Bi2NiS5 in P21 by ML-r²SCAN+rVV10 (remark: without LO-TO splitting) -> highest zone-center phonon frequency 426 cm⁻¹
Ge/Si0.5Ge0.5 on In0.125Ga0.875As(110) by ML-HSE06 + spin-orbit coupling (remark: this method failed a lab check) -> electron barrier from the first layer into the second -0.08 eV
Ba2CaSeO6 in Fm-3m by ML-HSE -> estimated band gap 4.26 eV
FrNa2TaSe4 in I-42m by ML-r²SCAN+rVV10 -> estimated band gap 2.42 eV
AlTiO₃F in P4₂/m, tetragonal by ML-r²SCAN -> mean electron effective mass 2.69 electron masses
Bi₃BO₆ in R3̄, rhombohedral, native oxygen interstitial (Oᵢ), defect formation energy minimized over growth conditions by ML-r²SCAN with HSE06 band edges (remark: further charges may be stable) -> formation energy with Fermi level in mid gap 0.42 eV
mercury indium selenide (HgIn₂Se₄) in R3̄m, rhombohedral, (0001) facet by ML-r²SCAN+rVV10 -> ionization potential 5.47 eV
PtSb/SiGe(001) interface by ML-r²SCAN -> interface energy 0.23 J/m²
HfOs on Ge(001) by ML-r²SCAN with HSE06 band edges (remark: this method failed a lab check) -> electron barrier 0.43 eV
ordered Ba₀.₅Sr₀.₅CO₃ (111̄) in C2/c, monoclinic, from the bulk band edges by ML-HSE -> ionization potential 6.81 eV
magnesium tin molybdenum nitride (Mg₂₃SnMo₈N₃₂) in Cm, monoclinic, neutral nitrogen-site vacancy (V_N), nitrogen-rich environment by ML-r²SCAN -> formation energy 1.82 eV
amorphous Fe77Sc19P4 by ML-r²SCAN (remark: a learned potential made the glass) -> density 6.28 g/cm³
strontium rhodium gold oxide (Sr₂RhAuO₅) in Ima2, orthorhombic, (010) facet by ML-r²SCAN+rVV10 -> surface energy 1.26 J/m²
orthorhombic FeSi₂(010)/cubic GaAs(110) heterojunction by ML-r²SCAN+rVV10 with HSE06 band edges -> valence offset (film less substrate) 0.08 eV
yttrium sulfide (Y₅S₁₂) in P2₁/m, monoclinic by ML-r²SCAN+U -> estimated band gap 0.07 eV
LaInO₃(100) (orthorhombic perovskite structure)/Rh(001) interface by ML-r²SCAN+rVV10 (remark: this method failed a lab check) -> work of separation 2.11 J/m²
sodium selenide (Na₂Se₅) in C2/m, monoclinic by ML-r²SCAN+rVV10 -> bulk modulus 23.7 GPa
Y2Hf3ZrTi3P6 in P21/m by ML-r²SCAN -> bulk modulus 136 GPa
tetragonal TeO₂(101) contacted by hexagonal Ru(101̄1) by ML-r²SCAN+rVV10 with HSE06 band edges (remark: this method failed a lab check) -> electron barrier 1.90 eV
Dy(SeO₃)Cl (102) in Pnma, orthorhombic by ML-r²SCAN (remark: 4f levels left out) -> ionization potential 7.05 eV
tetragonal GeO₂(100) contacted by cubic TiIr₃(110) by ML-r²SCAN+rVV10 with HSE06 band edges (remark: this method failed a lab check) -> electron barrier 0.41 eV
PbZr on top of amorphous ZrO₂ by ML-r²SCAN (remark: a learned potential made the glass; this method failed a lab check) -> effective work function 3.75 eV
potassium indium bismuth hydride (KInBiH) in P3m1, trigonal by ML-r²SCAN+rVV10 -> estimated band gap 0.29 eV
lithium protactinium oxide (Li₇PaO₆) in P1, triclinic by ML-r²SCAN -> mean lattice thermal conductivity with one isotope of each element at 300 K by the Boltzmann equation in r2SCAN 2.98 W/(m K)
Er/SiGe(110) interface by ML-r²SCAN with HSE06 band edges (remark: this method failed a lab check; 4f levels left out) -> electron barrier 0.57 eV
TaFe₅AgTe₄O₃ in P2₁, monoclinic, chlorine-on-oxygen substitution (Cl_O) by ML-r²SCAN with HSE06 band edges (remark: further charges may be stable) -> transition level above valence band (+1/0) 0.76 eV
C17H26N2O9 in P1, (01-1) surface by ML-r²SCAN -> surface energy 0.10 J/m²
MoSi₂(110)–single-layer h-BN interface by ML-r²SCAN+rVV10 -> unrelaxed work of separation 0.36 J/m²
sodium strontium scandium fluoride (NaSrScF₆) in I4̄m2, tetragonal by ML-HSE -> estimated band gap 9.29 eV
Pt(111) on HfSi(111) (FeB structure) by ML-r²SCAN+rVV10 (remark: this method failed a lab check) -> work of separation 4.75 J/m²
amorphous Si₀.₆₇Al₀.₃₃O₁.₈₃₅ by ML-r²SCAN (remark: a learned potential made the glass) -> estimated gap with tail states 4.78 eV
ordered Cs₀.₅Rb₀.₅Zn₄SbSe₃O₁₆ in P1̄, triclinic by ML-HSE -> estimated band gap 3.97 eV